Estimates for ideal, clean interfaces

Formula  Theory  Remark  Result
Rb2Te (111) on top of ScVO4 (100)  surrogate r²SCAN+rVV10  -  work of interfacial separation 0.3 J/m2
F-43m SiC(111)B on C2/m MnPS3(001)  surrogate r²SCAN+rVV10  -  work of interfacial separation 0.8 J/m2
β-NaFeO2-type MgSiN2 (100)/Pt (001) interface  surrogate r²SCAN+rVV10  this method failed its lab check  work of separation (WoS) 2.5 J/m2
TaN (10-11) (P-6m2) on top of NbB (010)  surrogate r²SCAN+rVV10  -  work of interfacial separation 4 J/m2
scheelite-type SrMoO4 (001)/Bi (0001) interface  surrogate r²SCAN+rVV10  this method failed a lab check: a work of adhesion's change between two substrates  work of separation (WoS) 0.3 J/m2
Fd-3m YPt2(111) on P63/mmc Er(0001)  surrogate r²SCAN+rVV10  -  work of interfacial separation 3.8 J/m2
P213 CoSi(110) on P42/mnm TaO2(100)  surrogate r²SCAN+rVV10  -  work of interfacial separation 1.2 J/m2
Fm-3m Al(110) on P-3m1 Ge2As2Te5(0001)  surrogate r²SCAN+rVV10  this method failed a lab check: work of separation  work of interfacial separation 0.7 J/m2
P-31m SrSb2O6(11-20) on P63/mmc Na3Sb(10-10)  surrogate r²SCAN+rVV10  -  work of interfacial separation 1.2 J/m2
HoMg (110) on top of FeNi3 (110)  surrogate r²SCAN+rVV10  -  work of interfacial separation 3.5 J/m2
LaOF (100) on top of RbCl (110)  surrogate r²SCAN+rVV10  -  work of interfacial separation 0.4 J/m2
BaHBr (001) on top of ScAuSn (100)  surrogate r²SCAN+rVV10  -  work of interfacial separation 0.8 J/m2
CdCl2 (0001) on top of GeSb2Te4 (0001)  surrogate r²SCAN+rVV10  -  work of interfacial separation 0.2 J/m2
Cu2GeTe3 (101) on top of PbSe (111)  surrogate r²SCAN+rVV10  this method failed a lab check: work of separation  work of interfacial separation 0.4 J/m2
Pd (110) on top of W2C (010)  surrogate r²SCAN+rVV10  -  work of interfacial separation 4.6 J/m2
Bi2GeTe4 (0001) on top of KCuO2 (010)  surrogate r²SCAN+rVV10  -  work of interfacial separation 0.1 J/m2